# Predictions of a model fitted to DFT for real and hypothetical materials (not first-principles results)

ML-r2SCAN+rVV10 run on film of Zr(0001) on TaSi2(10−11) (C40 structure) (remark: this method failed a lab check) finished: work of separation = 4.02 J m-2
ML-r2SCAN+rVV10 with HSE06 band edges run on film of Pt(111) on LaAlO3(11−20) (rhombohedral perovskite structure) finished: n-SBH = 2.35 eV
ML-r²SCAN run on Zr3Ni/a-HfO2 (remark: a learned potential made the glass; this method failed a lab check) finished: effective work function = 3.50 eV
ML-r2SCAN+rVV10 with HSE06 band edges run on CuScSnSe2S (Cmcm), Cu vacancy, in the growth that favours it most (remark: further charges may be stable) finished: formation energy with the Fermi level at midgap = -0.13 eV